Surrogate-model predictions

## ferroelectric orthorhombic HfO2, Mn(Hf)–W(Hf) complex
ML-estimated DFT-HSE06 results
remark: shallow levels aren't counted
(2+/+) CTL above the VBM: 1.73 eV

## wurtzite AlN, B(Al)–Fe(Al) complex
surrogate DFT-HSE06 results
remark: shallow levels aren't counted
(+/0) CTL above the VBM: 0.71 eV

## cubic diamond (C), Si(C)–Be(i) complex
ML-estimated DFT-HSE06 results
remark: shallow levels aren't counted
donor ionization energy (+/0): 2.04 eV

## ZnGaInO4 (P2/m), Na(Ga)–Re(Zn) complex, ordered alloy phase
ML-DFT-HSE06 results
pairing energy (positive = bound) for Na(Ga)^{-} + Re(Zn)^{4+} -> (Na(Ga)–Re(Zn))^{3+}: 1.7 eV

## 2H-MoS2 (P63/mmc), Al(Mo)–Nb(Mo) complex
ML-DFT-HSE06 results
pairing energy (positive = bound) for Al(Mo)^{-} + Nb(Mo)^{-} -> (Al(Mo)–Nb(Mo))^{2-}: -0.44 eV

## 4H-SiC, Co(i)–F(i) complex
ML-DFT-HSE06 results
pairing energy (positive = bound) for Co(i)^{+} + F(i)^{-} -> (Co(i)–F(i))^{0}: 0.95 eV

## Sc2O3 (Ia-3), Ge migration by the interstitial mechanism, bixbyite, charge +4
ML-DFT-r2SCAN results
migration barrier: 2.18 eV

## sapphire (Al2O3), Li(Al)–K(i) complex
ML-predicted DFT-HSE06 results
remark: shallow levels aren't counted
(+/0) CTL above the VBM: 0.99 eV

## tetragonal rutile SnO2, Be(Sn)–Ca(Sn) complex
surrogate DFT-HSE06 results
pairing energy (positive = bound) for Be(Sn)^{-} + Ca(Sn)^{-} -> (Be(Sn)–Ca(Sn))^{2-}: 1.12 eV

## hexagonal La2O3 (P-3m1), Ge(La)–W(La) complex
ML-DFT-HSE06 results
remark: shallow levels aren't counted
(3-/4-) CTL above the VBM: 4.65 eV

## cubic BAs, Cd(B)–Ni(i) complex
estimated DFT-HSE06 results
pairing energy (positive = bound) for neutral pair from neutral constituents: 0.39 eV

## rhombohedral LaAlO3 (R-3c), Be on La's site next to Na on La's site
ML-estimated DFT-HSE06 results
pairing energy (positive = bound) for Be(La)^{0} + Na(La)^{-} -> (Be(La)–Na(La))^{-}: 0.76 eV

## alpha-BeO, Li(Be)–V(Be) complex
surrogate DFT-HSE06 results
pairing energy (positive = bound) for EF at midgap: -1.16 eV

## diamond-cubic Ge (Fd-3m), N(i)–Na(i) complex
ML-DFT-HSE06 results
remark: shallow levels aren't counted
donor ionization energy (+/0): 0.61 eV

## α-quartz SiO2 (P3221), interstitial copper diffusion, q = 0
ML-predicted DFT-r2SCAN results
migration barrier: 0.14 eV

## bixbyite In2O3 (Ia-3), Si(In)–Co(i) complex
estimated DFT-HSE06 results
pairing energy (positive = bound) for EF at midgap: -0.03 eV

## rutile TiO2 (P42/mnm), diffusion of the Mo(Ti)-V(Ti) complex, q = -2
ML-estimated DFT-r2SCAN results
migration barrier: 2.23 eV

## orthorhombic YF3 (Pnma), interstitial tungsten diffusion, q = +1
ML-estimated DFT-HSE06 results
migration barrier: 1.52 eV

## zinc-blende GaAs (F-43m), Se on As's site next to a vacancy of Ga
ML-predicted DFT-HSE06 results
pairing energy (positive = bound) for EF at midgap: 1.39 eV

## monoclinic Ga2O3, Al(Ga)–N(O) complex
surrogate DFT-HSE06 results
pairing energy (positive = bound) for Al(Ga)^{0} + N(O)^{2+} -> (Al(Ga)–N(O))^{2+}: -0.32 eV

## ZB InP, Hf(In)–Sn(In) complex
estimated DFT-HSE06 results
pairing energy (positive = bound) for Hf(In)^{+} + Sn(In)^{+} -> (Hf(In)–Sn(In))^{2+}: -0.29 eV

## rutile GeO2 (P42/mnm), interstitial iron diffusion, q = +2
ML-predicted DFT-r2SCAN results
migration barrier: 0.78 eV

## MgO (Fm-3m), Ba(Mg)–Na(Mg) complex
estimated DFT-HSE06 results
pairing energy (positive = bound) for Ba(Mg)^{+} + Na(Mg)^{0} -> (Ba(Mg)–Na(Mg))^{+}: 0.75 eV

## SnO (P4/nmm), Fe migration by the interstitial mechanism, tetragonal, charge +3
surrogate DFT-HSE06 results
migration barrier: 0.74 eV

## cubic ZnS, I(S)–Cr(i) complex
estimated DFT-HSE06 results
remark: shallow levels aren't counted
acceptor ionization energy (0/-): 3.32 eV

## beta-Si3N4, Fe(Si)–Si(N) complex
surrogate DFT-HSE06 results
pairing energy (positive = bound) for Fe(Si)^{2-} + Si(N)^{-} -> (Fe(Si)–Si(N))^{3-}: -0.06 eV

## diamond cubic Si, Li(Si)–S(Si) complex
ML-predicted DFT-HSE06 results
remark: shallow levels aren't counted
donor ionization energy (+/0): 0.44 eV

## monoclinic ZrO2 (P21/c), Mg on Zr's site next to Y on Zr's site
surrogate DFT-HSE06 results
remark: shallow levels aren't counted
(+/0) CTL above the VBM: 0.62 eV

## zinc-blende SiGe (F-43m), Ga(Si)–Mn(i) complex, ordered alloy phase
ML-estimated DFT-HSE06 results
remark: shallow levels aren't counted
(+/0) CTL above the VBM: 0.57 eV

## cubic Y2O3 (Ia-3), N(O)–Nb(Y) complex
surrogate DFT-HSE06 results
remark: shallow levels aren't counted
acceptor ionization energy (0/-): 4.66 eV

## ZrHfO4 (Pc), Si(Zr)–O(i) complex, ordered alloy phase
estimated DFT-HSE06 results
pairing energy (positive = bound) for Si(Zr)^{0} + O(i)^{2+} -> (Si(Zr)–O(i))^{2+}: 1.21 eV

## 2H-WSe2, P(Se)–Ni(i) complex
ML-predicted DFT-HSE06 results
pairing energy (positive = bound) for neutral pair from neutral constituents: 1.31 eV